Surrogate-model predictions

| compound | method | remark | work of separation [J/m²] |
|---|---|---|---|
| CaWO4(112)/YOF(01-12) interface | estimated r2SCAN+rVV10 | - | 1.1 |
| Hf2Si(001)/LiI(100) interface | estimated r2SCAN+rVV10 | this method failed a lab check: work of separation | 1 |
| MgAg(110)/NbO(100) interface | estimated r2SCAN+rVV10 | - | 2.2 |
| Cu(110)/TiSi2(021) [Cmcm] interface | estimated r2SCAN+rVV10 | - | 2.9 |
| Ir2P(111)/Na2Te(110) interface | estimated r2SCAN+rVV10 | this method failed a lab check: work of separation | 1.1 |
| LiO(10-10)/CuSbS2(001) interface | estimated r2SCAN+rVV10 | - | 0.4 |
| Cmce Ga(100) on P42/mnm TiO2(100) | estimated r2SCAN+rVV10 | this method failed a lab check: work of separation | 0.6 |
| MoP(10-10)/HgF2(110) interface | estimated r2SCAN+rVV10 | this method failed a lab check: work of separation | 1.3 |
| ThGe(100)/YAg(110) interface | estimated r2SCAN+rVV10 | - | 1.8 |
| C2/m Al2O3(100) on I23 Bi12GeO20(110) | estimated r2SCAN+rVV10 | - | 0.5 |
| In(101)/FeBO3(10-14) interface | estimated r2SCAN+rVV10 | this method failed a lab check: work of separation | 0.8 |
| P63/mmc Os(0001) on Fm-3m PbTe(111) | estimated r2SCAN+rVV10 | this method failed a lab check: work of separation | 1.1 |
| MgSiAs2(001)/Mg3NF3(100) interface | estimated r2SCAN+rVV10 | - | 1 |
| Sc5Ge3(10-10)/MoSi2(001) interface | estimated r2SCAN+rVV10 | - | 3.3 |
| Co2MnGa(110)/Sn(110) interface | estimated r2SCAN+rVV10 | - | 2.3 |
| R-3c LaCuO3(01-12) on Fm-3m LuS(100) | estimated r2SCAN+rVV10 | - | 6.6 |
| MgGeP2(100)/AlN(10-10) interface | estimated r2SCAN+rVV10 | - | 1.7 |
| LiGa(111)/CrSb(10-10) interface | estimated r2SCAN+rVV10 | - | 1.1 |
| SrAg5(0001)/V(100) interface | estimated r2SCAN+rVV10 | - | 2.9 |
| P21/c Sr2B2O5(001) on F-43m AlP(110) | estimated r2SCAN+rVV10 | - | 1.7 |
| Nb5N6(10-12)/W2C(010) interface | estimated r2SCAN+rVV10 | - | 3.6 |
| I4/mcm Hf2Si(101) on Fd-3m YRh2(100) | estimated r2SCAN+rVV10 | - | 4.1 |
| BaAg2(011)/cubic CuI(100) interface | estimated r2SCAN+rVV10 | this method failed a lab check: work of separation | 0.9 |
| Ca(111) on V-ended SrVO3(001) (cubic perovskite structure) | estimated r2SCAN+rVV10 | this method has passed no lab check, and failed one on pairs that react | 2.7 |
| Ti3AlN(110)/Ti3Se4(10-10) interface | estimated r2SCAN+rVV10 | - | 2.7 |
| HfRu(110)/ErMg(100) interface | estimated r2SCAN+rVV10 | - | 3 |
| YPt3(110)/ZnGeAs2(110) interface | estimated r2SCAN+rVV10 | this method failed a lab check: work of separation | 3.1 |
| NiO(100)/CuGaO2(01-12) interface | estimated r2SCAN+rVV10 | - | 1.8 |
| Mg(10-10)/Hf3AlN(001) interface | estimated r2SCAN+rVV10 | - | 2.2 |
| Li(110)/B13C2(0001) interface | estimated r2SCAN+rVV10 | - | 3.1 |
| Mo3Ga(111)/Ge2As2Te5(0001) interface | estimated r2SCAN+rVV10 | this method failed a lab check: work of separation | 2.9 |
| NbIr(101)/Sr(0001) interface | estimated r2SCAN+rVV10 | - | 2.1 |